Estimated by a model fitted to DFT

{"formula": "Ga(100) (Cmce) grown on Zr₂InN(0001) (P6₃/mmc)", "xc": "ML-predicted r2SCAN+rVV10", "work of separation (WoS) [J/m2]": 3.55}
{"formula": "Ni(110) (Fm3̄m) grown on TeO₂(100) (P4₁2₁2)", "xc": "ML-predicted r2SCAN+rVV10", "remark": "this method failed a lab check: work of separation", "work of separation (WoS) [J/m2]": 1.67}
{"formula": "CoSi(110) (P2₁3) grown on Zn₂SnO₄(100) (Imma) [spinel (110)]", "xc": "ML-predicted r2SCAN+rVV10", "remark": "this method failed a lab check: work of separation", "work of separation (WoS) [J/m2]": 1.97}
{"formula": "CsICl₂(011̄2) (R3̄m) grown on TiS₃(001) (P2₁/m)", "xc": "ML-predicted r2SCAN+rVV10", "work of separation (WoS) [J/m2]": 0.17}
{"formula": "C2/m TaTe2(20-1) on Pnma Ni2Ge(001)", "xc": "ML-predicted r2SCAN+rVV10", "work of separation (WoS) [J/m2]": 1.45}
{"formula": "Pnma NiSi(001) on P63/mmc Ho(10-10)", "xc": "ML-predicted r2SCAN+rVV10", "work of separation (WoS) [J/m2]": 3.67}
{"formula": "MnSb(101̄1) (P6₃/mmc) grown on CaSO₄(100) (Cmcm)", "xc": "ML-predicted r2SCAN+rVV10", "remark": "this method failed a lab check: work of separation", "work of separation (WoS) [J/m2]": 0.48}
{"formula": "MoSe₂(0001) (P6₃/mmc) grown on MgTe(101̄0) (P6₃mc)", "xc": "ML-predicted r2SCAN+rVV10", "work of separation (WoS) [J/m2]": 0.25}
{"formula": "Pd₂B(010) (Pnnm) grown on IrGe(011) (Pnma)", "xc": "ML-predicted r2SCAN+rVV10", "work of separation (WoS) [J/m2]": 2.27}
{"formula": "Co₂FeAl(100) (Fm3̄m) grown on NbB₂(0001) (P6/mmm)", "xc": "ML-predicted r2SCAN+rVV10", "work of separation (WoS) [J/m2]": 5.69}
{"formula": "K₂SO₄(100) (Pnma) grown on GeSb₂Te₄(0001) (R3̄m)", "xc": "ML-predicted r2SCAN+rVV10", "work of separation (WoS) [J/m2]": 0.16}
{"formula": "YbPd(110) (Pm3̄m) grown on Ba₂ZnAs₂(010) (Ibam)", "xc": "ML-predicted r2SCAN+rVV10", "remark": "this method failed a lab check: work of separation", "work of separation (WoS) [J/m2]": 1.02}